* Ba2FeTiO8 (I-4), neutral O vacancy, O-rich: ML-r²SCAN defect formation energy 0.29 eV
* NaMgGa4V6O16 (R-3m), neutral O vacancy, O-rich: ML-r²SCAN defect formation energy 5.04 eV
* CdNiSi2O6 (C2/c), neutral O vacancy, O-rich: ML-r2SCAN+U defect formation energy 5.36 eV
* Zr8OSb2 (C2/m), neutral Sb vacancy, Sb-rich: ML-r²SCAN defect formation energy 4.04 eV
* Fe2AgNi (Fm-3m), neutral Ni vacancy, Ni-rich: ML-r²SCAN defect formation energy 1.20 eV
* AgCu4(AsO4)3 (C2/c), neutral O vacancy, O-rich: ML-r²SCAN defect formation energy 1.78 eV
* Na3U4O12 (Im-3), neutral O vacancy, O-rich: ML-r²SCAN defect formation energy 4.66 eV
* H (Im-3m), neutral H vacancy, H-rich: ML-r²SCAN defect formation energy 1.25 eV